compound & symmetry & method & remark & result \\
\hline
BrH$_4$HfI$_3$S$_4$Ti$_3$ & R3m, No. 160 & ML-r2SCAN+rVV10 & - & estimated VBM–CBM gap 0.58 eV \\
LaInO$_3$ (100)–In (101) interface & - & ML-r2SCAN+rVV10 with HSE06 band edges & - & electron barrier height 1.23 eV \\
perovskite Ti$_3$AlC (100) on top of tetragonal TeO$_2$ (101), fit 2 & - & ML-r2SCAN+rVV10 & this method failed a lab check & interfacial work of separation 3.77 J/m² \\
NaTaO$_3$/KNbO$_3$ heterostructure grown on NdScO$_3$(001) & - & an ML model of a dielectric-dependent hybrid+SOC & this method failed a lab check & conduction-band edge of the second layer above that of the first layer -0.97 eV \\